Estimates, from a fitted model

# ML-estimated room-temperature thermal conductivity [W/(m K)]; ML-estimated thermal expansion coefficient α [10⁻⁶/K]; ML-estimated heat of formation [eV/atom]; ML-estimated temperature of fusion [K]
ZrBr4 (zirconium tetrabromide) = 0.93 29.2 -1.58 593
Sn3Sr2Ba4 = 0.71 18.8 -0.69 1387
Ag2SiSe3 = 0.216 9.7 -0.34 934
monoclinic Ga0.95In0.05Te (C2/m) = 4.74 15.0 -0.51 1049
Mg2Mn4SiGe2O12 = 2.66 8.3 -2.47 1626
ZrSbI = 2.45 16.9 -0.87 1388
YTbO3 = 3.12 8.7 -3.89 2466
Ni2O = 23.9 12.7 -0.62 1466
ErP2Pt2 = 16.6 11.8 -1.04 1748
La2Li2GeSe6 = 0.98 13.9 -1.56 1241
SiAgCl5 = 0.395 27.5 -1.21 370
TlSbMoSeS3 = 0.82 16.3 -0.50 920
PdAg5RbSe4 = 0.235 24.7 -0.35 1004
NaY0.04Lu0.96F4 = 3.51 18.1 -3.98 1207
Bi2Mo2O7 = 2.29 8.2 -1.71 1404
Mn0.8924Cu0.0776Fe0.02Mg0.005CO3 = 4.79 11.8 -1.79 1253
C0.6N0.4 = 32.9 16.1 0.41 573
Tl3Te3As = 0.374 24.2 -0.22 573
Al0.99Ga0.01As0.56Sb0.44 = 17.1 4.4 -0.43 1463
S4TmP = 2.11 11.4 -1.18 1261
Ba0.9La0.001F2.1 = 3.49 20.4 -3.99 1329
Y3DyS6 = 1.75 11.2 -2.37 1853
Bi2TbCs6Br15 = 0.235 34.2 -1.66 902
Eu2Ge2Se7 = 1.05 11.9 -1.07 1134